Estimated by a model fitted to DFT

ML-r²SCAN+rVV10 predicts that P6_3/mmc TaS2(0001) with an I-4 Ni3P(101) overlayer has a work of separation of 1.44 J/m².
ML-r²SCAN+rVV10 gives P-6m2 WC(10-10) on I4/mmm Ca4As2O(101) (remark: this method failed a lab check: work of separation) a work of separation of 1.57 J/m².
ML-r²SCAN+rVV10 gives Fd-3m C(100) with a P6_3/mmc La(0001) overlayer (remark: this method failed a lab check: work of separation) a work of separation of 5.18 J/m².
ML-r²SCAN+rVV10 gives R-3m RbNdSe2(0001) with a R-3c InF3(0001) overlayer a work of separation of 0.8 J/m².
ML-r²SCAN+rVV10 gives I4/mmm Sr4As2O(001) with a P-3m1 ZrTe2(0001) overlayer (remark: this method failed a lab check: work of separation) a work of separation of 0.63 J/m².
ML-r²SCAN+rVV10 predicts that Fm-3m CdO(100) with a Fm-3m Fe3Si(111) overlayer (remark: this method failed a lab check: work of separation) has a work of separation of 2.64 J/m².
ML-r²SCAN+rVV10 gives I4/mcm Cr5B3(101) with a Pm-3m YAg(100) overlayer a work of separation of 3.88 J/m².
ML-r²SCAN+rVV10 predicts that Pnma PtSi(101) on Fm-3m Ni(111) has a work of separation of 3.68 J/m².
ML-r²SCAN+rVV10 gives Fm-3m ZrO2(111) with an I4/mcm Ni2B(110) overlayer (remark: this method failed a lab check: work of separation) a work of separation of 1.65 J/m².
ML-r²SCAN+rVV10 predicts that Fm-3m Pd(111) on P-3m1 BaMg2Bi2(10-11) (remark: this method failed a lab check: work of separation) has a work of separation of 1.97 J/m².
ML-r²SCAN+rVV10 gives P3_121 BaZnO2(10-12) with a P6/mmm TaB2(10-12) overlayer (remark: this method failed a lab check: work of separation) a work of separation of 2.5 J/m².
ML-r²SCAN+rVV10 gives R-3m KLaTe2(11-20) with an Aem2 Bi2TeO5(100) overlayer a work of separation of 0.58 J/m².